1. Ru$_{8}$Sc$_{3}$Ta$_{2}$Ti$_{3}$ (space group R$\bar{3}$): ML-r2SCAN imaginary dielectric function ε$_{2}$ (interband only) at 0.75 eV 14.7
2. AlFeSi$_{4}$ (space group C2/m): ML-r2SCAN imaginary dielectric function ε$_{2}$ (interband only) at 0.75 eV 13.0
3. Lu2GeS (space group R-3m): ML-r2SCAN imaginary dielectric function ε$_{2}$ (interband only) at 0.75 eV 11.0
4. GaMg$_{14}$Mn (space group F222): ML-r2SCAN imaginary dielectric function ε$_{2}$ (interband only) at 0.75 eV 101